According to ML-r2SCAN+rVV10, TlLaSnCl6 [P-31c] has an electron mass m* in the basal (ab) plane of 19.1 m_0.
According to ML-r2SCAN, LiMnGePd5Au4 [P63/mmc] has a ħω of the lowest plasmon of 15.9 eV.
According to ML-r2SCAN, LaIrZn2In [P4/mmm] has an absorption cross section per unit volume of a small sphere in water from 700 to 1350 nm of 6.35 μm²/μm³.
At the ML-r2SCAN level, SrRh5 [Cmmm] shows a density of states at the Fermi energy of 1.19 per eV per atom.
At the ML-r2SCAN level, Sr2Ni7 [R-3m] shows a spin polarization of the current of 24 %.
At the ML-r2SCAN level, Zn2Ta2ScGe2 [Pmma] shows a fraction of incident sunlight absorbed by an opaque specimen of 47.8 %.
According to ML-r2SCAN, Be3BiRu2O9 [P4/nmm] has a V/N of 10.05 Å^3/atom.
According to ML-r2SCAN, ScPd2Si2Sn [P-3m1] has a density of states at the Fermi energy of 0.345 per eV per atom.
At the ML-r2SCAN+rVV10 level, SrMg(111) covered by LaTe(100) shows a shortest film–substrate distance of 2.98 Å.
According to ML-GW (G0W0@r2SCAN), La3Zn3Ti2SbO14 [P321] has a predicted lowest direct energy gap with spin–orbit effects of 5.28 eV.
According to ML-r2SCAN, BaPt3Si [P4mm] has an imaginary part of the interband dielectric function at 1.5 eV of 33.0.
According to ML-r2SCAN, Mg5Sc3 [P4/mmm] has an elastic modulus c33 of 57 GPa.
According to ML-r2SCAN+U, Ba3InFeO6 [R-3c] has a DOS effective mass m_d* of the conduction band of 7.5 m_0.
According to ML-r2SCAN+rVV10 shifted to the HSE06 gap, Cs2ErScS4 [P-3m1] has an optical birefringence at 589 nm of 0.088.
According to ML-r2SCAN, CaRhPt3 [I4mm] has an average sound velocity of 2.51 km s⁻¹.
At the ML-r2SCAN level, Hf5Au4Zn [P4/mmm] shows a minimum unscreened plasma energy over polarizations of 3.48 eV.